| crystal | symmetry | method | room-temperature resistivity [micro-ohm cm] |
|---|---|---|---|
| Hf5Nb3 | Im-3m, No. 229 | ML-DFT (r2SCAN) | 60 |
| TmIrGa3 | Pm-3m | ML-DFT (r2SCAN) | 41 |
| Au3Sb | Imm2, No. 44 | ML-DFT (r2SCAN) | 22 |
| AsInPdPtSmTh | P42/mmc, No. 131 | ML-DFT (r2SCAN) | 41 |
| C9CaNi | P63/mmc, No. 194 | ML-DFT (r2SCAN) | 12 |
| C2GaHf4 | Cmcm, No. 63 | ML-DFT (r2SCAN) | 33 |
| Ba3PbSi4 | Cmcm, No. 63 | ML-DFT (r2SCAN) | 93 |
| AuB2La2MnPd7 | P2, No. 3 | ML-DFT (r2SCAN) | 40 |